Estimates, from a fitted model

Columns: ML-estimated compression modulus [GPa]; ML-estimated Debye temperature [K]; ML-estimated thermal conductivity [W/(cm K)]; ML-estimated heat of formation [eV per atom]
YIn1.6Cu10.4, 118, 290, 0.56, -0.13
ReSi3Tm2, 128, 330, 0.057, -0.73
CuF4Zn, 86, 390, 0.0291, -2.25
Mg0.6Co0.4FeBO4, 165, 630, 0.055, -2.27
Ti4.5Hf1.5Pd7Al16, 133, 430, 0.152, -0.67
P5Zn6, 76, 360, 0.0283, -0.32
CuF6Si, 26.5, 360, 0.0320, -2.85
LiLu0.99Ho0.01F4, 88, 360, 0.0454, -4.02
Ca3Fe2O6 (R-3c, rhombohedral), 141, 470, 0.0440, -2.60
CPt2S, 124, 180, 0.138, -0.02
Ho1.99Ni0.01O3, 152, 390, 0.085, -3.91
Cr2Ga2HgS3Se4, 48.6, 230, 0.0100, -0.70
SrEuCo5, 79, 250, 0.114, -0.03
CeP2Ru2, 116, 350, 0.099, -1.08
Tb0.96Y0.04ScO3, 179, 520, 0.0240, -3.92
Ag0.995K0.995Te, 25.7, 170, 0.0103, -0.70
Ga2Ti, 108, 430, 0.274, -0.44
Al2CdDy2O7, 182, 510, 0.0265, -3.32
Sc0.2Hf0.8, 92, 240, 0.183, -0.07
FeC0.98Hg0.02O3, 119, 500, 0.0413, -1.55
INd2Te, 47.0, 170, 0.119, -1.54
Na2S3Ti, 35.5, 300, 0.0131, -1.47
FNiO, 96, 430, 0.081, -1.42
Sc0.52Zr0.48F3.5, 61, 450, 0.0475, -4.11